monolayer WS2 on Bi(01-12) was studied in ML-r²SCAN+rVV10, where its unrelaxed work of adhesion equals 0.34 J/m^2.

1L PtTe2 supported on HfTe2 was studied in ML-r²SCAN+rVV10, where its unrelaxed work of adhesion equals 0.25 J/m^2.

monolayer arsenene on NiAl(110) was studied in ML-r²SCAN+rVV10, where its unrelaxed work of adhesion equals 1.11 J/m^2.

1L BiOI supported on AuAl2(111) was studied in ML-r²SCAN+rVV10, where its unrelaxed work of adhesion equals 0.34 J/m^2.

1L Bi2Se3 supported on Cu(111) was studied in ML-r²SCAN+rVV10, where its unrelaxed work of adhesion equals 1.09 J/m^2.

Within ML-r²SCAN+rVV10, 1L WSSe (Se side down) supported on TiN(110) is found to have an unrelaxed work of adhesion of 0.95 J/m^2.

monolayer PtS2 on NiSi2(110) was studied in ML-r²SCAN+rVV10, where its unrelaxed work of adhesion equals 0.51 J/m^2.

Within ML-r²SCAN+rVV10, 1L BiOI supported on Cu3Au(111) is found to have an unrelaxed work of adhesion of 0.47 J/m^2.

1L SnSe supported on NbS2 was studied in ML-r²SCAN+rVV10, where its unrelaxed work of adhesion equals 0.49 J/m^2.

1L α-In2Se3 (octahedral In down) supported on Ru(11-20) was studied in ML-r²SCAN+rVV10, where its unrelaxed work of adhesion equals 4.66 J/m^2.

Within ML-r²SCAN+rVV10, 1L ZrSe2 supported on Cu(110) is found to have an unrelaxed work of adhesion of 1.13 J/m^2.

Within ML-r²SCAN+rVV10, monolayer WSi2N4 on Td-MoTe2 is found to have an unrelaxed work of adhesion of 0.27 J/m^2.